| compound | space group | case | method | remark | ionization potential [eV] |
|---|---|---|---|---|---|
| rubidium thulium sulfide RbTmS₂ | R3̄m | (101̄10) surface plane, from the bulk band edges | ML-r²SCAN+rVV10 | 4f levels left out | 4.73 |
| ordered Ga₀.₁₂₅Al₀.₈₇₅P(110) slab | F4̄3m | from the bulk band edges | ML-r2SCAN meta-GGA | - | 5.90 |
| rubidium titanium tungsten oxide Rb₂TiW₃O₁₂ | R3̄m | (011̄8) surface plane, from the bulk band edges | ML-HSE06 hybrid DFT | - | 7.98 |
| La2GeO2S3 | R-3m | (10-17) surface, from the bulk band edges | ML-HSE06 hybrid DFT | - | 5.93 |
| lanthanum yttrium gallium oxide LaYGa₂O₆ | Pmn2₁ | (310) surface plane, from the bulk band edges | ML-HSE06 hybrid DFT | - | 7.53 |
| H₂O₅Zr₂(100) slab | P2₁/c | from the bulk band edges | ML-r2SCAN meta-GGA | - | 6.64 |
| Sr8GeSi2O14 | C2 | (001) surface, from the bulk band edges | ML-r2SCAN meta-GGA | - | 3.79 |
| palladium tin sulfide PdSnS₄ | P2/m | (001) surface plane, from the bulk band edges | ML-HSE06 hybrid DFT | - | 6.55 |